* Na₃SCl (R3, No. 146): ML-DFT-r2SCAN largest effective transverse piezoelectric coefficient of a clamped film 0.25 C/m²
* CoAl₅S₈ (F-43m, No. 216): ML-DFT-r2SCAN largest effective transverse piezoelectric coefficient of a clamped film 0.13 C/m²
* Sc₂MoO₆ (P321, No. 150): ML-DFT-r2SCAN largest effective transverse piezoelectric coefficient of a clamped film 1.1 C/m²
* LiZrIrSn (F-43m): ML-DFT-r2SCAN largest effective transverse piezoelectric coefficient of a clamped film 0.5 C/m²
* Ho3CuSiO7 (P63): ML-DFT-r2SCAN largest effective transverse piezoelectric coefficient of a clamped film 1.5 C/m²
* BaGa2GeSe6 (P1): ML-DFT-r2SCAN largest effective transverse piezoelectric coefficient of a clamped film 0.5 C/m²
* BaRbInF₆ (P4₂nm, No. 102): ML-DFT-r2SCAN largest effective transverse piezoelectric coefficient of a clamped film 0.06 C/m²
* NbO(PO₄) (P2₁2₁2₁, No. 19): ML-DFT-r2SCAN largest effective transverse piezoelectric coefficient of a clamped film 0.17 C/m²
* ordered In₀.₇₅Al₀.₂₅Sb (Cm, No. 8): ML-DFT-r2SCAN largest effective transverse piezoelectric coefficient of a clamped film 0.13 C/m²
* LaCa₂FeO₆ (R3, No. 146): ML-r²SCAN+U and HSE06 largest effective transverse piezoelectric coefficient of a clamped film 0.8 C/m²
* Ba₂WO₃F₄ (Cc, No. 9): ML-DFT-r2SCAN largest effective transverse piezoelectric coefficient of a clamped film 0.6 C/m²
* Cu₂MgGeTe₄ (I-4, No. 82): ML-r²SCAN+rVV10 and r²SCAN largest effective transverse piezoelectric coefficient of a clamped film 0.07 C/m²
* Bi₂ZnO₄ (Cc, No. 9): ML-DFT-r2SCAN largest effective transverse piezoelectric coefficient of a clamped film 1.5 C/m²
* CaPdB₂O₅ (C2, No. 5): ML-DFT-r2SCAN largest effective transverse piezoelectric coefficient of a clamped film 0.8 C/m²
* CoGa₂Se₄ (I-4, No. 82): ML-r²SCAN and PBEsol+U largest effective transverse piezoelectric coefficient of a clamped film 0.09 C/m²
* ordered CaSe₀.₈₇₅S₀.₁₂₅ (F-43m, No. 216): ML-DFT-r2SCAN largest effective transverse piezoelectric coefficient of a clamped film 0.18 C/m²
* Bi₃AsSe₄ (Pba2, No. 32): ML-DFT-r2SCAN largest effective transverse piezoelectric coefficient of a clamped film 0.6 C/m²
* YNbSnO₆ (Pna2₁, No. 33): ML-r²SCAN+U and HSE06 largest effective transverse piezoelectric coefficient of a clamped film 0.9 C/m²
* In₃AuN₄ (Cm, No. 8): ML-DFT-r2SCAN largest effective transverse piezoelectric coefficient of a clamped film 0.7 C/m²
* MgCa₂O₃ (Imm2, No. 44): ML-DFT-r2SCAN largest effective transverse piezoelectric coefficient of a clamped film 1.1 C/m²
* LaMgMnScO6 (Pc): ML-r²SCAN+U and HSE06 largest effective transverse piezoelectric coefficient of a clamped film 0.5 C/m²
* AgRhS₂ (I-42d, No. 122): ML-r²SCAN and HSE06 largest effective transverse piezoelectric coefficient of a clamped film 0.5 C/m²
* CsHf₆O₂(CN₂)₃F₁₅ (P3m1, No. 156): ML-DFT-r2SCAN largest effective transverse piezoelectric coefficient of a clamped film 0.28 C/m²
* Rb4Cd2PbSn (Amm2): ML-DFT-r2SCAN largest effective transverse piezoelectric coefficient of a clamped film 0.11 C/m²